All results below come from a machine-learned surrogate that estimates what the named method would give; none is a calculation or measurement. Some random noise has been added.

Note that the ML-r²SCAN segregation energy per dopant atom for an interface between a-Y<sub>2</sub>O<sub>3</sub> and Si(100) containing an interstitial Cu atom (remark: an idealized interface; a learned potential made the glass) is -0.16 eV.
Method: ML-r²SCAN; property: segregation energy per atom (most stable interface position minus a position inside the semiconductor); structure: Zn at a site normally held by Si sitting between the Ni<sub>2</sub>B film and the Si(111) surface (remark: an idealized interface); value: -1.5 eV.
In the ML-HSE description of a vacancy on the Be sublattice complexed with a Zr-on-Be substitution in bromellite (BeO), the association energy for neutral pair from neutral constituents (energy cost of separating the pair) is about 7.7 eV.
The ML-r2SCAN+rVV10 relaxed work of adhesion for TiN(001) on Ta<sub>2</sub>C(01-12) (anti-CdI2 type) with Cl at a coverage of 0.19 ML trapped beneath the film (remark: this method has passed no lab check, and failed one on pairs that react) is about 0.69 J/m².
For La(111)/Ti<sub>2</sub>N(101) (anti-rutile type) with 13.2 atoms/nm² of H between film and substrate (remark: this method has passed no lab check, and failed one on pairs that react), the relaxed work of separation (cost per unit area of detaching the film, with the impurity on the more favourable face) expected from ML-r2SCAN+rVV10 is 2.19 J/m².
Note that the ML-HSE pairing energy for neutral pair from neutral constituents (positive means attraction) for a complex of substitutional Na on the Sr site and B in an interstitial position (Na_Sr–B_i) in tetragonal SrTiO3 is 4.3 eV.
ML-HSE predicts the vacancy-dopant cluster binding energy (amount by which the neutral cluster lies below all its isolated neutral parts) for a vacancy with one Ga and three S on neighbouring lattice sites in diamond-cubic germanium to be 6.9 eV.
Method: ML-r2SCAN+rVV10; property: work of separation; structure: the Ni(111)/RuO<sub>2</sub>(110) (rutile type) junction incorporating Mg at an areal density of 3.8 nm^-2 (remark: this method has passed no lab check, and failed one on pairs that react); value: 1.87 J/m².
With the ML-r²SCAN functional, the bulk-to-interface transfer energy (dopant energy at the best interface site minus that in the semiconductor) for an interface between RuO<sub>2</sub> (rutile type) and Si(100) containing S at a site normally held by Si (remark: an idealized interface) works out to -2.7 eV.
Result for the N2V complex in Ge with the Mn_i defect attached, ML-HSE level, attachment energy (one extra neutral interstitial joining a neutral cluster, positive if bound): 2.96 eV.
Result for a pair made of an antimony atom occupying a nitrogen lattice site and a tellurium atom occupying a nitrogen lattice site (Sb_N–Te_N) in AlN, ML-HSE level, complex binding energy (neutral pair from neutral constituents, > 0 is attractive): 0.7 eV.
Method: ML-HSE; property: pair binding energy for neutral defects (energy released on pairing); structure: the Cuᵢ–Cu_Zn pair in zinc telluride (ZnTe) (F4̄3m); value: about 2.63 eV.
At the ML-r²SCAN level, the relaxed interfacial work of separation for TiN(001) on Ti-ended TiB<sub>2</sub>(0001) (aluminium diboride type) with C at a coverage of 0.36 ML between them (remark: not checked against measurements) is 1.4 J/m².
ML-r2SCAN+rVV10 relaxed adhesion energy (work per area to split the interface, minimized over which surface keeps the impurity) for SiC(11-20) (4H structure) covered first with 1/2 ML of F and then with Al<sub>3</sub>Sc(111) (remark: this method failed its lab check): 1.8 J/m².
Result for hydrogen incorporated on the arsenic sublattice paired with platinum at an interstitial site in cubic gallium arsenide, ML-HSE level, binding energy E_b for neutral pair from neutral constituents (energy cost of separating the pair): 2.8 eV.
